To the reader: each result here is what a machine-learned model estimates the named functional would give, not a calculation or measurement. Some random noise has been added.

The estimated r2SCAN value of the dopant segregation energy for a single Mo interstitial at the plane of contact between Ta5B6 and Si(110) (remark: an idealized interface) is about -1.7 eV.
The estimated r2SCAN prediction for the segregation energy (minimum dopant energy over interface sites minus its energy within the semiconductor) of a single Au interstitial in the interfacial region of amorphous Al0.6Nd0.4O1.5/Si(001) (remark: an idealized interface; a learned potential made the glass) is about -0.87 eV.
Estimated r2SCAN | one Co atom in an interstitial position sitting between the ZrC (rock salt) film and the Si(110) surface (remark: an idealized interface) | segregation energy | -1.7 eV
Estimated neutral binding energy (referenced to the two isolated neutral defects, positive if pairing is favoured) for the first-neighbour pair formed by one Ru atom in an interstitial position and a single Cd atom replacing Sn in litharge-type SnO (estimated HSE06): 0.8 eV.
For Re at a site normally held by Zn in the first coordination shell of Mn at a site normally held by Zn in zinc-blende ZnSe (remark: all defects neutral), we find the estimated HSE06 binding energy to be 1.4 eV.
